Output of a DFT surrogate for real and hypothetical materials

compound & space group & case & method & remark & result \\
\hline
Sr$_{2}$LaAl$_{15}$Rh$_{6}$ & P$\bar{4}$n2, no. 118 & - & ML-r²SCAN & - & shear modulus G 58 GPa \\
Sb3N5 & C2/c & (11-1) surface, from the bulk band edges & ML-HSE06 & - & ionization potential (IP) 5.61 eV \\
ZrCoGe & Pnma, no. 62 & (101)-oriented surface & an ML model of the study of adsorption in HSE06 (starting from r2SCAN's structures) & - & HSE06-calculated hydrogen adsorption energy ΔE_H -1.15 eV \\
interface between V$_{3}$Al and a-ZrO$_{2}$ & - & - & ML-r²SCAN & a learned potential made the glass; this method failed a lab check & effective workfunction Φ$_{eff}$ 3.90 eV \\